Machine-learning estimates, not calculations

{"compound": "InSb(100) [F-43m] on top of YNiBi(100) [F-43m]", "method": "estimated r²SCAN+rVV10", "interface separation energy [J m⁻²]": 1.83}
{"compound": "V3B2(100) [P4/mbm] on top of LaFeO3(100) [Pnma]", "method": "estimated r²SCAN+rVV10", "remark": "this method failed a lab check: work of separation", "interface separation energy [J m⁻²]": 3.09}
{"compound": "TiGe2(010) [Fddd] on top of LaGa2(0001) [P6/mmm]", "method": "estimated r²SCAN+rVV10", "interface separation energy [J m⁻²]": 2.3}
{"compound": "Be(0001) [P63/mmc] on top of YSi(010) [Cmcm]", "method": "estimated r²SCAN+rVV10", "interface separation energy [J m⁻²]": 2.25}
{"compound": "TaB2(10-12) [P6/mmm] on top of BaGeF6(10-10) [R-3m]", "method": "estimated r²SCAN+rVV10", "remark": "this method failed a lab check: work of separation", "interface separation energy [J m⁻²]": 0.9}
{"compound": "Re(10-11) [P63/mmc] on top of Nb21S8(100) [I4/m]", "method": "estimated r²SCAN+rVV10", "interface separation energy [J m⁻²]": 4.56}
{"compound": "Co2MnGe(100) [Fm-3m] on top of ZnGeAs2(100) [I-42d]", "method": "estimated r²SCAN+rVV10", "remark": "this method failed a lab check: work of separation", "interface separation energy [J m⁻²]": 2.66}
{"compound": "Ba4As2O(110) [I4/mmm] on top of K2Se(111) [Fm-3m]", "method": "estimated r²SCAN+rVV10", "interface separation energy [J m⁻²]": 0.46}
{"compound": "InS(100) [Pnnm] on top of CuInS2(110) [I-42d]", "method": "estimated r²SCAN+rVV10", "interface separation energy [J m⁻²]": 0.64}
{"compound": "Pm-3m Ca3SnO(110) on P3121 BeF2(10-11)", "method": "estimated r²SCAN+rVV10", "interface separation energy [J m⁻²]": 1.24}
{"compound": "Mo5Ge3(110) [I4/mcm] on top of CsPbF3(110) [Pm-3m]", "method": "estimated r²SCAN+rVV10", "remark": "this method failed a lab check: work of separation", "interface separation energy [J m⁻²]": 1.03}
{"compound": "Fm-3m Rb2PbCl6(110) on Pnma ScAlO3(100)", "method": "estimated r²SCAN+rVV10", "interface separation energy [J m⁻²]": 0.45}